# Approximate values from a learned model (not first-principles results)

## Bi$_2$MoO$_6$ (P2$_1$/m)
ML-DFT (r2SCAN) results
stiffness coefficient c$_{12}$: 37 GPa

## MgPd$_4$PtSb (P4/mmm)
ML-DFT (r2SCAN) results
stiffness coefficient c$_{12}$: 121 GPa

## La$_3$Hf$_2$Sc$_2$Ga$_3$Sn$_2$O$_{19}$ (P321)
ML-DFT (r2SCAN) results
stiffness coefficient c$_{12}$: 113 GPa

## SrCaGa$_4$O$_8$ (R3m)
ML-DFT (r2SCAN) results
stiffness coefficient c$_{12}$: 110 GPa

## Ce2GaNi2 (P4/mbm)
ML-DFT (r2SCAN) results
stiffness coefficient c$_{12}$: 66 GPa

## LaB$_8$Al$_4$ (I4/mmm)
ML-DFT (r2SCAN) results
stiffness coefficient c$_{12}$: 78 GPa

## Zn$_{20}$Cu$_3$Ag$_5$Sn$_{10}$Rh$_2$ (P$\bar{3}$m1)
ML-DFT (r2SCAN) results
stiffness coefficient c$_{12}$: 66 GPa

## NaC3N3OF5 (P-1)
ML-r²SCAN+rVV10 results
stiffness coefficient c$_{12}$: 14 GPa

## Na3AsSe6 (P21/m)
ML-r²SCAN+rVV10 results
stiffness coefficient c$_{12}$: 13 GPa

## AlCr$_2$Sb$_4$ (Fd$\bar{3}$m)
ML-DFT (r2SCAN) results
stiffness coefficient c$_{12}$: 49 GPa

## NaAlB$_4$ (P6/mmm)
ML-DFT (r2SCAN) results
stiffness coefficient c$_{12}$: 59 GPa

## Mg$_3$ScCu$_8$Ni$_{12}$ (Cm)
ML-DFT (r2SCAN) results
stiffness coefficient c$_{12}$: 116 GPa

## Zr$_2$NbCo$_2$Si$_2$W (R3m)
ML-DFT (r2SCAN) results
stiffness coefficient c$_{12}$: 130 GPa

## Cu$_2$SiGe$_3$Sb$_6$ (Pmmm)
ML-DFT (r2SCAN) results
stiffness coefficient c$_{12}$: 35 GPa

## BaYbFe6Pt2Sb24 (R-3)
ML-DFT (r2SCAN) results
stiffness coefficient c$_{12}$: 30 GPa

## P$_3$Rh$_4$Mg$_8$ (Fm$\bar{3}$m)
ML-DFT (r2SCAN) results
stiffness coefficient c$_{12}$: 80 GPa

## Sn$_3$Se$_2$O (Immm)
ML-r²SCAN+rVV10 results
stiffness coefficient c$_{12}$: 28 GPa

## Sr2Tl3Pd2 (P6/mmm)
ML-DFT (r2SCAN) results
stiffness coefficient c$_{12}$: 41 GPa

## Ca$_2$PaN$_3$ (Immm)
ML-DFT (r2SCAN) results
stiffness coefficient c$_{12}$: 62 GPa

## Y$_2$PdNiAl (Imm2)
ML-DFT (r2SCAN) results
stiffness coefficient c$_{12}$: 75 GPa

## CaBiNi2 (Amm2)
ML-DFT (r2SCAN) results
stiffness coefficient c$_{12}$: 45 GPa

## Hg$_{16}$H$_{12}$FeN$_6$S$_4$ (P2$_1$/c)
ML-r²SCAN+rVV10 results
stiffness coefficient c$_{12}$: 26 GPa

## Li2AgTe (P-4m2)
ML-DFT (r2SCAN) results
stiffness coefficient c$_{12}$: 27 GPa

## La$_8$Zr$_3$Ga$_{22}$Cu$_{11}$ (P$\bar{4}$m2)
ML-DFT (r2SCAN) results
stiffness coefficient c$_{12}$: 54 GPa